# Properties predicted by machine learning for real and hypothetical materials (not simulated directly)

[ML-DFT (r2SCAN)] triclinic potassium sodium neptunium oxide (K2NaNpO4) (P1, No. 1): me* = 15.9 m₀
[ML-DFT (r2SCAN)] monoclinic Na2Mg(OH)4 (P21/c, No. 14): me* = 0.48 m₀
[ML-r2SCAN+rVV10] CaLa2Te4 (Cmcm): me* = 0.59 m₀
[ML-r2SCAN+rVV10] C10H12F6NO2P (P-1): me* = 7.1 m₀
[ML-r2SCAN+rVV10] AgAuF4 (C2/c): me* = 3.8 m₀
[ML-DFT (r2SCAN)] cubic barium lutetium oxide (BaLu2O4) (Fd-3m, No. 227): me* = 0.43 m₀
[ML-r2SCAN+rVV10] trigonal KLiSeF6 (P312, No. 149): me* = 2.56 m₀
[ML-r2SCAN+rVV10, without spin-orbit coupling, over all directions] Ba2BiPdO6 (C2/m): me* = 3.4 m₀
[ML-r2SCAN+rVV10] CsTaSeS2 (Cmc21): me* = 0.66 m₀
[ML-r2SCAN+rVV10] rhombohedral Mg6AsN2F3 (R3, No. 146): me* = 0.31 m₀
[ML-r2SCAN+rVV10] monoclinic strontium cadmium iodide (SrCdI4) (C2/m, No. 12): me* = 0.52 m₀
[ML-r2SCAN+U] rhombohedral Ni2Bi3Nb(PO4)6 (R3, No. 146): me* = 12.4 m₀
[ML-HSE06 with spin-orbit coupling where it matters, over all directions] monoclinic BaCa2SnTe2O11 (P21/c, No. 14): me* = 0.49 m₀
[ML-r2SCAN+U] CaV2O6 (C2/m): me* = 4.7 m₀
[ML-r2SCAN+rVV10] CsAcZnSe3 (Cmcm): me* = 0.33 m₀
[ML-DFT (r2SCAN)] orthorhombic magnesium zinc oxide (MgZn2O3) (Imm2, No. 44): me* = 0.275 m₀
[ML-r2SCAN+rVV10] triclinic C10H10Cl6OZr (P-1, No. 2): me* = 14.2 m₀
[ML-r2SCAN+rVV10] triclinic C20H18O (P-1, No. 2): me* = 6.5 m₀
[ML-DFT (r2SCAN)] monoclinic strontium gold oxide (SrAuO2) (C2/m, No. 12): me* = 0.93 m₀
[ML-r2SCAN+rVV10] orthorhombic Hg2Pb2BrCl5 (Amm2, No. 38): me* = 0.53 m₀
[ML-r2SCAN+rVV10] orthorhombic TbMn2Tl3H2SCl6 (Immm, No. 71): me* = 0.88 m₀
[ML-r2SCAN+rVV10] monoclinic CaMoO4 (calcium molybdate) (C2/c, No. 15): me* = 2.50 m₀
[ML-DFT (r2SCAN)] tetragonal strontium yttrium fluoride (SrYF5) (P4/mmm, No. 123): me* = 0.96 m₀
[ML-r2SCAN+U] tetragonal calcium lanthanum molybdenum oxide (CaLaMo2O8) (I-4, No. 82): me* = 4.4 m₀
[ML-DFT (r2SCAN)] orthorhombic Mg4Be7In2Si7O29 (Aem2, No. 39): me* = 1.07 m₀
[ML-DFT (r2SCAN)] orthorhombic potassium uranium oxide (K2U7O22) (Pbam, No. 55): me* = 23.7 m₀
[ML-r2SCAN+rVV10] BiMgSe2Cl (C2/m): me* = 0.37 m₀
[ML-DFT (r2SCAN)] monoclinic barium titanium fluoride (BaTi2F10) (C2/c, No. 15): me* = 8.4 m₀
[ML-DFT (r2SCAN)] tetragonal Al2SiO5 (I41/amd, No. 141): me* = 0.46 m₀
[ML-r2SCAN+rVV10] monoclinic barium calcium zinc selenide (BaCaZnSe3) (C2/m, No. 12): me* = 0.40 m₀
[ML-r2SCAN+rVV10] Na2BaCdAs2 (Pmc21): me* = 0.107 m₀
[ML-DFT (r2SCAN)] monoclinic potassium sodium indium fluoride (KNaInF5) (C2/c, No. 15): me* = 0.66 m₀